Machine-learning estimates for materials that may not exist:

amorphous Zr41Ta32Y27 oxide by ML-r2SCAN (remark: a learned potential made the glass) -> static dielectric constant 21.4
non-crystalline Ta$_2$O$_5$-SiO$_2$-Y$_2$O$_3$ (27.6 mol% SiO$_2$ and 10.3 mol% Y$_2$O$_3$, balance Ta$_2$O$_5$) by ML-r2SCAN (remark: a learned potential made the glass) -> static dielectric constant 15.1
non-crystalline Ta$_2$O$_5$-SiO$_2$-HfO$_2$-ZrO$_2$ (29.7 mol% SiO$_2$, 24.3 mol% HfO$_2$ and 10.8 mol% ZrO$_2$, balance Ta$_2$O$_5$) by ML-r2SCAN (remark: a learned potential made the glass) -> static dielectric constant 13.7
non-crystalline ZnO-WO$_3$-SiO$_2$-MgO (18 mol% WO$_3$, 16 mol% SiO$_2$ and 7 mol% MgO, balance ZnO) by ML-r2SCAN (remark: a learned potential made the glass) -> static dielectric constant 11.0
amorphous Al70Si30 oxide by ML-r2SCAN (remark: a learned potential made the glass) -> static dielectric constant 7.01
non-crystalline Ga$_{0.53}$Si$_{0.47}$O$_{0.73}$N$_{0.67}$ by ML-r2SCAN (remark: a learned potential made the glass) -> static dielectric constant 9.7
non-crystalline Te$_{0.53}$Zr$_{0.47}$O$_2$ by ML-r2SCAN (remark: a learned potential made the glass) -> static dielectric constant 18.5
non-crystalline Al$_2$O$_3$-HfO$_2$-Lu$_2$O$_3$-TiO$_2$ (27.3 mol% Al$_2$O$_3$, 21 mol% TiO$_2$ and 12.6 mol% Lu$_2$O$_3$, balance HfO$_2$) by ML-r2SCAN (remark: a learned potential made the glass) -> static dielectric constant 15.1